Properties predicted by machine learning for materials that may not exist (not first-principles results)

Within ML-r2SCAN, calcium nickel germanide (CaNiGe2) (Cmcm, No. 63) is found to have an E_form of -0.56 eV/atom.
The (001) facet of Ca1 F1 Ga1 O4 Sr2 (I4/mcm, No. 140) (from the bulk band edges) was studied in ML-r2SCAN, where its IP equals 4.29 eV.
Within ML-r2SCAN+U, manganese zirconium oxide (Mn2ZrO6) (Pnnm, No. 58) (remark: without LO-TO splitting) is found to have a highest-frequency Γ mode without LO–TO splitting of 786 cm^-1.
the InxGa1−xSb (x = 0.125)–In0.375Al0.625As0.875Sb0.125 heterointerface, coherently strained to (001)-oriented InP was studied in ML-HSE06 + spin-orbit coupling (remark: this method failed a lab check), where its valence band offset Ev(In0.125Ga0.875Sb) − Ev(In0.375Al0.625As0.875Sb0.125) equals 1.07 eV.
Gd substituting for Cd in Cd1 Cu2 S1 Se3 Sn1 (Cm, No. 8) was studied in ML-r2SCAN with HSE06 band edges (remark: further charges may be stable; 4f levels left out), where its charge-state transition level (+1/0) referenced to the VBM equals 0.73 eV.
Within ML-r2SCAN, the (0001) facet of Ge6 Si1 Te10 (P-31m, No. 162) is found to have a specific surface energy of 0.05 J m-2.
Within ML-r2SCAN+rVV10 with HSE06 band edges, the InN(10-10)/MgSe2(110) heterointerface is found to have a valence band offset Ev(InN) − Ev(MgSe2) of -0.18 eV.
the InGaN2(010) [wurtzite (10-10)]/NaRhO2(10-14) heterointerface was studied in ML-r2SCAN+rVV10 with HSE06 band edges, where its valence band offset Ev(InGaN2) − Ev(NaRhO2) equals -0.07 eV.
Within ML-r2SCAN+rVV10, the single-layer MoSSe (S side down)/Ni(100) interface is found to have an unrelaxed work of adhesion of 1.79 J m-2.
Within ML-r2SCAN+rVV10 with HSE06 band edges, the CdP2(100)/Cu2MgSiSe4(010) heterointerface is found to have a valence band offset Ev(CdP2) − Ev(Cu2MgSiSe4) of 0.40 eV.
Within an ML model of a learned potential, amorphous Sb8Ge6Si2Te84 is found to have a density ρ of 5.72 g/cm³.
An isolated Mn impurity in face-centered cubic ruthenium was studied in ML-r2SCAN, where its impurity solution energy relative to its pure element equals -0.10 eV.
vanadium palladium copper phosphide (VPdCuP2) (R3m, No. 160) was studied in ML-r2SCAN+rVV10, where its shear modulus μ equals 46.3 GPa.
Within ML-r2SCAN, the (110) surface of WHf3 (Fm-3m) is found to have an energy of adsorption of H2O (r²SCAN meta-GGA) of -0.95 eV.
The (112) surface of K2SeBr6 (I4/m) was studied in ML-r2SCAN, where its IP equals 6.72 eV.
a TaO2(100)/orthorhombic PdS(111) Schottky contact was studied in ML-r2SCAN+rVV10 with HSE06 band edges (remark: this method failed a lab check), where its electron injection barrier equals 0.21 eV.
Within ML-r2SCAN, the (10-14) facet of Sr-Ni-Fe compound Sr3NiFe2 (P-3m1, No. 164) is found to have an electron work function of 2.59 eV.
Within ML-r2SCAN+rVV10, the single-layer Bi2Se3/MoSi2(110) interface is found to have an unrelaxed work of adhesion of 1.21 J m-2.
the AgAlSe2(101)/monoclinic Ga2O3(100) heterointerface, lattice match 2 was studied in ML-r2SCAN+rVV10 with HSE06 band edges, where its valence band offset Ev(AgAlSe2) − Ev(Ga2O3) equals 2.86 eV.
Within ML-HSE06, Ge15 O56 Sc16 V1 (R-3m, No. 166) is found to have a predicted electronic band gap of 3.30 eV.
Within ML-r2SCAN, Y solute in Mo at 900 K is found to have an intergranular segregation free energy of -1.40 eV.
the single-layer GaSe/Zr(0001) interface was studied in ML-r2SCAN+rVV10 with HSE06 band edges (remark: this method failed a lab check), where its electron injection barrier equals 1.60 eV.
silver nickel fluoride (AgNiF3) (Pm-3m, No. 221) was studied in ML-r2SCAN+U, where its conduction-band effective mass equals 0.46 m_e.
calcium bismuth phosphide (Ca3BiP) (C2/c, No. 15) was studied in ML-r2SCAN+rVV10, where its E_form equals -1.16 eV/atom.
Within ML-PBEsol, the Zr-Nb-Pb compound Zr2Nb4Pb (I4/mmm, No. 139) is found to have a predicted electronic band gap of 0.00 eV.
Al on Mg's site in MgZnS2 (P-4m2) was studied in ML-HSE06 (remark: further charges may be stable), where its charge-state transition level (+1/0) referenced to the VBM equals 3.79 eV.
Within ML-r2SCAN, LaC2/BeTe(001) is found to have an interface energy of -0.63 J m-2.
indium cerium plutonium sulfide (In2CePuS4) (P4/mmm, No. 123) was studied in ML-HSE06, where its predicted electronic band gap equals 1.27 eV.
Within ML-RPBE, the (118) facet of yttrium ruthenium germanide (YRu2Ge2) (I4/mmm, No. 139) is found to have an Ead of H using RPBE of -0.44 eV.
Within ML-r2SCAN, Ag2TiV2S6 (C2/m) is found to have a predicted electronic band gap of 0.11 eV.
The (010) facet of Al1 Li1 S6 Te2 Zn1 (P1, No. 1) (from the bulk band edges) was studied in ML-r2SCAN, where its IP equals 5.81 eV.
Within an ML model of a dielectric-dependent hybrid + spin-orbit coupling, the SrxCa1−xHfO3 (x = 0.5)–Ba0.5Sr0.5Hf0.75Ti0.25O3 heterointerface, coherently strained to (001)-oriented NdScO3 (remark: this method failed a lab check) is found to have a conduction band offset Ec(Ba0.5Sr0.5Hf0.75Ti0.25O3) − Ec(Sr0.5Ca0.5HfO3) of -1.60 eV.